Surrogate-model predictions

| formula | system | functional | result |
|---|---|---|---|
| β-Ga2O3 | single Fe interstitial and Na at a site normally held by Ga on neighbouring sites | ML-predicted HSE06 | fixed-charge binding energy (q = 0) 2.28 eV |
| Al2O3 | Al-site Ba with an adjacent Al vacancy in charge state -4, θ-phase | ML-estimated HSE06 | activation energy for migration 3.07 eV |